Estimates, from a fitted model

For each compound: ML-estimated band gap [eV]; ML-estimated Debye temperature [K]
CeS3Se4Sn4Yb is 0.74, 210
BCaCd2P3 is 1.56, 283
Mg2Cr2S5 is 1.59, 358
Br2F4IrK2 is 1.71, 157
BrSe2 is 1.88, 141
Cs2Sn0.95In0.05I5.93 (Fm-3m) is 1.24, 97.5
Zn0.29Be0.71Se (F-43m) is 3.84, 379
Cs2S0.2Se0.8 is 2.98, 114